NiPtZr2 [P4/mmm, No. 123] by ML-r2SCAN -> plasma frequency 5.5 eV
MgNb4Ta5 [P4/mmm] by ML-r2SCAN -> plasma frequency 5.1 eV
Ho5Tl3Zn2HRh2 [I4/mcm, No. 140] by ML-r2SCAN -> plasma frequency 2.6 eV
Tb5Y6Os3I6Br8 [R-3m, No. 166] by ML-r²SCAN+rVV10 -> plasma frequency 1.1 eV
La2Pd6Si [Fm-3m, No. 225] by ML-r2SCAN -> plasma frequency 3.6 eV
Rh6ZnGa5 [Ia-3, No. 206] by ML-r2SCAN -> plasma frequency 4.5 eV
Hf2CuNi2Rh2As4 [Pm, No. 6] by ML-r2SCAN -> plasma frequency 2.3 eV
Zr6CoSi2 [Fd-3m, No. 227] by ML-r2SCAN -> plasma frequency 2.1 eV
Ca2ZnSbS5 [Cmc21, No. 36] by ML-r2SCAN -> plasma frequency 1.7 eV
Zn2Au5 [C2/c, No. 15] by ML-r2SCAN -> plasma frequency 6.9 eV
La2Ru2Pd2Ge [C2/m, No. 12] by ML-r2SCAN -> plasma frequency 2.8 eV
Zr5Zn4Si4 [F222] by ML-r2SCAN -> plasma frequency 2.6 eV
Ba5Au2B2 [C2/m, No. 12] by ML-r²SCAN+rVV10 -> plasma frequency 1.8 eV
Al10Cu13W8 [I4/mcm, No. 140] by ML-r2SCAN -> plasma frequency 2.6 eV
Pd2Ti5AlB2 [P4/mbm] by ML-r2SCAN -> plasma frequency 2.4 eV
YTaRu3OsSn2 [P4mm, No. 99] by ML-r2SCAN -> plasma frequency 1.5 eV
MgPdAg [C2/m] by ML-r2SCAN -> plasma frequency 6.9 eV
Sr6ScZnFe4Co3 [Pmm2] by ML-r2SCAN -> plasma frequency 1.7 eV
CaLaPtSn [P1, No. 1] by ML-r2SCAN -> plasma frequency 1.5 eV
VCuSn2 [P4/nmm, No. 129] by ML-r2SCAN -> plasma frequency 2.5 eV
Y9Al13ZnCo3Cu7 [I-4m2, No. 119] by ML-r2SCAN -> plasma frequency 2.4 eV
Y2PdSn2 [C2/m] by ML-r2SCAN -> plasma frequency 2.6 eV
Ni2SiP [Pnma, No. 62] by ML-r2SCAN -> plasma frequency 4.2 eV
Ba2Au3PdAl4 [P-4m2, No. 115] by ML-r2SCAN -> plasma frequency 4.2 eV
Y6AgSe5 [C2/m, No. 12] by ML-r2SCAN -> plasma frequency 2.4 eV
YMn2Ga4 [I4/mmm, No. 139] by ML-r²SCAN, from the Fermi surface -> mean plasma frequency 3.2 eV
Zr6CoAl2 [P-62m, No. 189] by ML-r2SCAN -> plasma frequency 3.6 eV
CaMg2Pd9 [P4/mmm, No. 123] by ML-r²SCAN, from the Fermi surface -> mean plasma frequency 4.5 eV
CaLu2YS4 [P2/m, No. 10] by ML-r2SCAN -> plasma frequency 5.1 eV
Sc4Al5In3Ge3Pt9 [I-4, No. 82] by ML-r2SCAN -> plasma frequency 2.8 eV
LaGdCuGeSi2 [Fmmm, No. 69] by ML-r2SCAN -> plasma frequency 2.7 eV
Y6C2Bi3 [I4/mmm, No. 139] by ML-r2SCAN -> plasma frequency 2.0 eV